Estimates from a network trained on simulations for real and hypothetical materials (not simulated directly):

## GaAs/Si0.78125Ge0.21875 grown on Si(001)
ML-HSE06 + spin-orbit coupling results
remark: this method failed a lab check
E_v(first layer) - E_v(second layer): 0.29 eV

## In0.375Ga0.625As0.125Sb0.875/InAs0.75Sb0.25 grown on GaSb(001)
ML-HSE06 + spin-orbit coupling results
remark: this method failed a lab check
E_v(first layer) - E_v(second layer): 0.35 eV

## In0.5Ga0.5As/In0.75Ga0.25As grown on InP(001)
ML-HSE06 + spin-orbit coupling results
remark: this method failed a lab check
E_v(first layer) - E_v(second layer): -0.06 eV

## GaAs0.25P0.75/In0.8125Ga0.1875As grown on In0.1875Al0.8125As0.5Sb0.5(001)
ML-HSE06 + spin-orbit coupling results
remark: this method failed a lab check
E_v(first layer) - E_v(second layer): 0.08 eV

## AlAs0.5625Sb0.4375/In0.375Al0.625Sb on In0.25Al0.75Sb(001)
ML-HSE06 + spin-orbit coupling results
remark: this method failed a lab check
E_v(first layer) - E_v(second layer): -0.21 eV

## In0.5Ga0.5P/In0.375Al0.625As0.5P0.5 grown on InP(001)
ML-HSE06 + spin-orbit coupling results
remark: this method failed a lab check
E_v(first layer) - E_v(second layer): 0.14 eV

## InAs0.5P0.5/In0.8125Ga0.1875As0.5P0.5 grown on InAs0.125Sb0.875(001)
ML-HSE06 + spin-orbit coupling results
remark: this method failed a lab check
E_v(first layer) - E_v(second layer): -0.08 eV

## Al0.625Ga0.375As0.875Sb0.125/MgSe grown on InP(001)
ML-HSE06 + spin-orbit coupling results
remark: this method failed a lab check
E_v(first layer) - E_v(second layer): 1.93 eV

## In0.4375Ga0.5625As/GaP grown on GaAs(001)
ML-HSE06 + spin-orbit coupling results
remark: this method failed a lab check
E_v(first layer) - E_v(second layer): 0.45 eV

## AlAs0.8125P0.1875/Si0.40625Ge0.59375 grown on InP(001)
ML-HSE06 + spin-orbit coupling results
remark: this method failed a lab check
E_v(first layer) - E_v(second layer): -0.87 eV

## CdS0.1875Te0.8125/Hg0.375Cd0.625S0.3125Te0.6875 grown on CdTe(001)
ML-HSE06 + spin-orbit coupling results
remark: this method failed a lab check
E_v(first layer) - E_v(second layer): -0.13 eV

## Al0.75Ga0.25Sb/MgS0.0625Se0.9375 on GaSb(001)
ML-HSE06 + spin-orbit coupling results
remark: this method failed a lab check
E_v(first layer) - E_v(second layer): 2.16 eV

## In0.125Ga0.875As0.125P0.875/In0.125Al0.6875Ga0.1875As grown on Ge(001)
ML-HSE06 + spin-orbit coupling results
remark: this method failed a lab check
E_v(first layer) - E_v(second layer): 0.08 eV

## Si0.59375Ge0.3125Sn0.09375/Al0.0625Ga0.9375As grown on Al0.3125Ga0.6875As(001)
ML-HSE06 + spin-orbit coupling results
remark: this method failed a lab check
E_v(first layer) - E_v(second layer): 0.26 eV

## GaAs/InAs0.4375P0.5625 grown on InAs(001)
ML-HSE06 + spin-orbit coupling results
remark: this method failed a lab check
E_v(first layer) - E_v(second layer): 0.46 eV

## MgS0.625Te0.375/In0.8125Al0.1875As grown on GaSb(001)
ML-HSE06 + spin-orbit coupling results
remark: this method failed a lab check
E_v(first layer) - E_v(second layer): -0.91 eV